Machine-learning estimates, not calculations

film of Nb3B2(110) [P4/mbm] on TaIr3(110) [Pm-3m]; estimated r2SCAN+rVV10; work of separation 5.46 J/m²
film of Ti(10-10) [P63/mmc] on ZrN(100) [Fm-3m]; estimated r2SCAN+rVV10; work of separation 3.3 J/m²
P4/mmm TaRu(111) on P-3m1 Pd3P2S8(0001); estimated r2SCAN+rVV10 (remark: this method failed a lab check: work of separation); work of separation 1.26 J/m²
film of NbB(001) [Cmcm] on VNi3(112) [I4/mmm]; estimated r2SCAN+rVV10; work of separation 4.93 J/m²
film of PbTiO3(100) [P4mm] on KMgF3(110) [Pm-3m]; estimated r2SCAN+rVV10; work of separation 1.36 J/m²
film of MgAg(110) [Pm-3m] on Ti6Ge5(010) [Ibam]; estimated r2SCAN+rVV10; work of separation 1.93 J/m²
film of BaMoO3(100) [Pm-3m] on SiGe(110) [F-43m]; estimated r2SCAN+rVV10 (remark: this method failed a lab check: work of separation); work of separation 1.79 J/m²
R-3m Y2C(0001) on Fm-3m KBr(100); estimated r2SCAN+rVV10 (remark: this method failed a lab check: work of separation); work of separation 0.4 J/m²
film of Tm(0001) [P63/mmc] on B6As(0001) [R-3m]; estimated r2SCAN+rVV10 (remark: this method failed a lab check: work of separation); work of separation 3.88 J/m²
film of BAs(111)B [F-43m] on RbErO2(0001) [R-3m]; estimated r2SCAN+rVV10; work of separation 0.53 J/m²
film of LaPd3(110) [Pm-3m] on LaPb3(100) [Pm-3m]; estimated r2SCAN+rVV10; work of separation 2.34 J/m²
film of Nb(110) [Im-3m] on Ta2AlC(0001) [P63/mmc]; estimated r2SCAN+rVV10; work of separation 5.52 J/m²
film of Fe3C(010) [Pnma] on Ca2V2O7(001) [P-1]; estimated r2SCAN+rVV10 (remark: this method failed a lab check: work of separation); work of separation 1.85 J/m²
film of Y5Si3(0001) [P63/mcm] on GaF3(0001) [R-3c]; estimated r2SCAN+rVV10 (remark: this method failed a lab check: work of separation); work of separation 3.48 J/m²
film of Te(10-10) [P3121] on Ba2BiSbO6(11-20) [R-3]; estimated r2SCAN+rVV10; work of separation 0.35 J/m²
film of Pt2B(0001) [P63/mmc] on MoO2(10-1) [P21/c]; estimated r2SCAN+rVV10; work of separation 1.2 J/m²
Pm-3m ScRh3(100) on Pm-3m NiAl(110); estimated r2SCAN+rVV10; work of separation 4.36 J/m²
P63/mmc Mg(10-11) on Cmcm ScGe2(001); estimated r2SCAN+rVV10; work of separation 1.93 J/m²
R-3c Ga2O3(01-12) on C2/c LuNbO4(010); estimated r2SCAN+rVV10; work of separation 1.89 J/m²
R-3 ZnPtF6(12-32) on Fm-3m Na2Se(111); estimated r2SCAN+rVV10; work of separation 0.87 J/m²
film of Ti5Se4(110) [I4/m] on HfRu(100) [Pm-3m]; estimated r2SCAN+rVV10; work of separation 2.7 J/m²
film of MoB2(10-14) [R-3m] on K3Sb(0001) [P63/mmc]; estimated r2SCAN+rVV10 (remark: this method failed a lab check: work of separation); work of separation 0.86 J/m²
Fm-3m Rh(100) on C2/c Ta2O5(110); estimated r2SCAN+rVV10 (remark: this method failed a lab check: work of separation); work of separation 1.44 J/m²
film of Hf(10-11) [P63/mmc] on Mg(10-10) [P63/mmc]; estimated r2SCAN+rVV10; work of separation 2.37 J/m²
film of Mo3Ga(110) [Pm-3n] on Co2Si(001) [Pnma]; estimated r2SCAN+rVV10; work of separation 4.91 J/m²
film of Nb(100) [Im-3m] on Xe(100) [Fm-3m]; estimated r2SCAN+rVV10 (remark: this method failed a lab check: work of separation); work of separation 0.22 J/m²
film of SrSb2O6(10-12) [P-31m] on BeSe(110) [F-43m]; estimated r2SCAN+rVV10; work of separation 1.3 J/m²
film of AuSn(0001) [P63/mmc] on Y2C(0001) [R-3m]; estimated r2SCAN+rVV10; work of separation 3.2 J/m²
C2/m TaAs2(10-1) on Pm-3m TbZn(100); estimated r2SCAN+rVV10; work of separation 3.08 J/m²
R-3m LiPb(11-20) on Fm-3m Ca(111); estimated r2SCAN+rVV10; work of separation 1.33 J/m²
film of LaSn3(110) [Pm-3m] on Rh2P(110) [Fm-3m]; estimated r2SCAN+rVV10; work of separation 2.44 J/m²
film of LaRh2(110) [Fd-3m] on ZrGe2(010) [Cmcm]; estimated r2SCAN+rVV10; work of separation 3.49 J/m²